| Compound | Functional | Remark | Static dielectric constant |
|---|---|---|---|
| glassy Hf$_{51}$Se$_{35}$S$_{14}$ (at.%) | ML-DFT-r2SCAN | a learned potential made the glass | 18.3 |
| glassy (ZrO$_{2}$)$_{0.512}$(Al$_{2}$O$_{3}$)$_{0.22}$(HfO$_{2}$)$_{0.268}$ | ML-DFT-r2SCAN | a learned potential made the glass | 17.5 |
| amorphous Al6Si6Se82Te6 | ML-DFT-r2SCAN | a learned potential made the glass | 9.3 |
| glassy (Al$_{2}$O$_{3}$)$_{0.369}$(La$_{2}$O$_{3}$)$_{0.169}$(BaO)$_{0.262}$(HfO$_{2}$)$_{0.2}$ | ML-DFT-r2SCAN | a learned potential made the glass | 14.1 |
| glassy Mg$_{48}$Ge$_{17}$Se$_{35}$ (at.%) | ML-DFT-r2SCAN | a learned potential made the glass | 13.2 |
| glassy ZrO$_{2}$–Al$_{2}$O$_{3}$ (95.3 mol% ZrO$_{2}$, 4.7 mol% Al$_{2}$O$_{3}$) | ML-DFT-r2SCAN | a learned potential made the glass | 22.9 |
| glassy (HfO$_{2}$)$_{0.636}$(P$_{2}$O$_{5}$)$_{0.156}$(ZrO$_{2}$)$_{0.208}$ | ML-DFT-r2SCAN | a learned potential made the glass | 13.5 |
| glassy C$_{10}$N$_{20}$Si$_{70}$ (ρ = 2.273 g/cm³) | ML-DFT-r2SCAN | a learned potential made the glass | 14.8 |
| amorphous Sn51W29Ga20 oxide | ML-DFT-r2SCAN | a learned potential made the glass | 12.7 |
| amorphous Ni56Al44 oxynitride with 19% N | ML-DFT-r2SCAN | a learned potential made the glass | 11.2 |
| glassy Si$_{0.92}$Zr$_{0.08}$O$_{1.85}$N$_{0.1}$ | ML-DFT-r2SCAN | a learned potential made the glass | 4.52 |
| glassy Ta$_{0.71}$Mg$_{0.29}$O$_{1.05}$N$_{0.67}$ | ML-DFT-r2SCAN | a learned potential made the glass | 21.2 |
| amorphous Te76Ta19Bi5 oxide | ML-DFT-r2SCAN | a learned potential made the glass | 23.9 |
| glassy As$_{58}$Te$_{42}$ (at.%) | ML-DFT-r2SCAN | a learned potential made the glass | 23.5 |
| glassy (Al$_{2}$O$_{3}$)$_{0.538}$(SnO$_{2}$)$_{0.231}$(CaO)$_{0.231}$ | ML-DFT-r2SCAN | a learned potential made the glass | 10.2 |
| glassy 79.6SiO2·12.9HfO2·5.9La2O3·1.6B2O3 | ML-DFT-r2SCAN | a learned potential made the glass | 6.58 |
| glassy (Ta$_{2}$O$_{5}$)$_{0.55}$(WO$_{3}$)$_{0.372}$(TiO$_{2}$)$_{0.078}$ | ML-DFT-r2SCAN | a learned potential made the glass | 17.5 |
| amorphous Si85Zr15 oxynitride with 7% N | ML-DFT-r2SCAN | a learned potential made the glass | 5.33 |
| glassy (La$_{2}$O$_{3}$)$_{0.307}$(TiO$_{2}$)$_{0.471}$(ZrO$_{2}$)$_{0.222}$ | ML-DFT-r2SCAN | a learned potential made the glass | 24.3 |
| glassy W$_{4}$Se$_{96}$ (at.%) | ML-DFT-r2SCAN | a learned potential made the glass | 8.6 |
| glassy (HfO$_{2}$)$_{0.713}$(La$_{2}$O$_{3}$)$_{0.149}$(BaO)$_{0.069}$(SiO$_{2}$)$_{0.069}$ | ML-DFT-r2SCAN | a learned potential made the glass | 18.9 |
| amorphous Si49Nb31Hf20 oxide | ML-DFT-r2SCAN | a learned potential made the glass | 9.0 |
| glassy (SiO$_{2}$)$_{0.615}$(ZnO)$_{0.344}$(B$_{2}$O$_{3}$)$_{0.042}$ | ML-DFT-r2SCAN | a learned potential made the glass | 5.83 |
| glassy SiO$_{2}$–TeO$_{2}$–P$_{2}$O$_{5}$ (82.5 mol% SiO$_{2}$, 14.4 mol% TeO$_{2}$, 3.1 mol% P$_{2}$O$_{5}$) | ML-DFT-r2SCAN | a learned potential made the glass | 4.97 |